The following values are all machine-learning estimates of the named functional's results, rather than calculations or measurements. Some random noise has been added.

The ML-predicted DFT (r2SCAN) data give the segregation energy per dopant atom for the Al interstitial at the buried interface of amorphous Al₂Hf₂O₇-covered Si(001) (remark: an idealized interface; a learned potential made the glass) as about -3.5 eV.
In this work, the segregation energy per dopant atom for one Au atom in an interstitial position at an interface site in the Sc₅Si₃/SiGe(001) stack (remark: an idealized interface) at the ML-predicted DFT (r2SCAN) level is -3.5 eV.
Checked the ML-predicted DFT (r2SCAN) energy of segregation (dopant at the optimal interface site minus dopant in the semiconductor) for substitutional S at the RhGa/Si(001) interface (remark: an idealized interface) and got about -1.99 eV.
We consider the Cr_i defect at the boundary between Si(111) and a film of Pt (remark: an idealized interface), for which the ML-predicted DFT (r2SCAN) bulk-to-interface transfer energy (dopant energy at the best interface site minus that in the semiconductor) is about -2.0 eV.
For an interface between Mo and Si(110) containing a single Pd interstitial (remark: an idealized interface), the ML-predicted DFT (r2SCAN) segregation energy (energy change on moving the dopant from inside the semiconductor to its most stable interface site) is -1.84 eV.
The ML-predicted DFT (r2SCAN) prediction for the best-site segregation energy of a single N interstitial at the interface of Si(001) with an overlayer of Ba (remark: an idealized interface) is -2.2 eV.
Here the segregation energy for interstitial Cu where Sc₅Si₃ meets SiGe(001) (remark: an idealized interface) is given by ML-predicted DFT (r2SCAN) as -2.0 eV.
